- ZnB12C2 (Imma), substitutional Mg on the C site: ML-HSE (remark: further charges may be stable) (0/+1) thermodynamic transition level above the valence band edge 0.97 eV
- ordered HgAl2Ge0.5Si0.5As4 (Pm), vacant Ge site: ML-HSE (remark: further charges may be stable) (0/+1) thermodynamic transition level above the valence band edge 0.30 eV
- ordered Hf0.875Zr0.125O2 (P1), substitutional Nb on the Hf site: ML-DD-RSH-CAM (remark: further charges may be stable) (0/+1) thermodynamic transition level above the valence band edge 4.15 eV
- Mg4Ta2O9 (P-3c1), Ta on the Mg site: ML-HSE (remark: further charges may be stable) (0/+1) thermodynamic transition level above the valence band edge 4.92 eV
- indium orthophosphate (Cmcm), substitutional Sn on the In site: ML-r²SCAN with HSE06 band edges (remark: further charges may be stable) (0/+1) thermodynamic transition level above the valence band edge 3.73 eV
- In2Ti2O7 (C2/m), substitutional Nb on the Ti site: ML-HSE (remark: further charges may be stable) (0/+1) thermodynamic transition level above the valence band edge 4.19 eV
- chalcopyrite lithium aluminum ditelluride, substitutional In on the Li site: ML-HSE (remark: further charges may be stable) (0/+1) thermodynamic transition level above the valence band edge 1.74 eV
- Ga2(CN2)3 (R-3c), N on the Ga site: ML-DD-RSH-CAM (remark: further charges may be stable) (0/+1) thermodynamic transition level above the valence band edge 1.15 eV
- Zn2GeSiP4 (I-4), S on P's site: ML-HSE (remark: further charges may be stable) (0/+1) thermodynamic transition level above the valence band edge 1.67 eV
- Ga3O3(PO4) (R3m), F on O's site: ML-r²SCAN with HSE06 band edges (remark: further charges may be stable) (0/+1) thermodynamic transition level above the valence band edge 5.11 eV
- HgBeTe2 (I-42d), Cu on Be's site: ML-DD-RSH-CAM (remark: further charges may be stable) (0/+1) thermodynamic transition level above the valence band edge 0.04 eV
- Y3Au3Bi4 (I-43d), substitutional Mn on the Bi site: ML-HSE (remark: further charges may be stable) (0/+1) thermodynamic transition level above the valence band edge 0.04 eV
- layered hexagonal MgMoN2, H in an interstitial position: ML-HSE (remark: further charges may be stable) (0/+1) thermodynamic transition level above the valence band edge 1.06 eV
- Mg2GaAsN4 (Pmn2_1), vacant N site: ML-HSE (remark: further charges may be stable) (0/+1) thermodynamic transition level above the valence band edge 2.28 eV
- PdS (P42/m), U on Pd's site: ML-DD-RSH-CAM (remark: further charges may be stable) (0/+1) thermodynamic transition level above the valence band edge 0.76 eV
- Na4BeAs2 (R-3m), Be on As's site: ML-r²SCAN+rVV10 with HSE06 band edges (remark: further charges may be stable) (0/+1) thermodynamic transition level above the valence band edge 0.43 eV
- Y3AsSe6 (Cmc21), Gd on Y's site: ML-DD-RSH-CAM (remark: further charges may be stable; 4f levels left out) (0/+1) thermodynamic transition level above the valence band edge 0.01 eV
- K6Si2O7 (P2_1/c), substitutional N on the O site: ML-HSE (remark: further charges may be stable) (0/+1) thermodynamic transition level above the valence band edge 0.63 eV
- BYF (I222), substitutional Te on the F site: ML-HSE (remark: further charges may be stable) (0/+1) thermodynamic transition level above the valence band edge 4.13 eV
- Cd2TiSnGe2O10 (P-1), Al on Ti's site: ML-HSE (remark: further charges may be stable) (0/+1) thermodynamic transition level above the valence band edge 0.86 eV
- diniobium pentoxide (C2/m), substitutional F on the O site: ML-HSE (remark: further charges may be stable) (0/+1) thermodynamic transition level above the valence band edge 3.50 eV
- KHfS2F (P21/m), Nb on Hf's site: ML-r²SCAN with HSE06 band edges (remark: further charges may be stable) (0/+1) thermodynamic transition level above the valence band edge 1.64 eV
- La3AgO5 (P6_3/mcm), O self-interstitial: ML-HSE (remark: further charges may be stable) (0/+1) thermodynamic transition level above the valence band edge 0.39 eV
- BaSn2B6S7O6 (R3m), B vacancy: ML-HSE (remark: further charges may be stable) (0/+1) thermodynamic transition level above the valence band edge 0.96 eV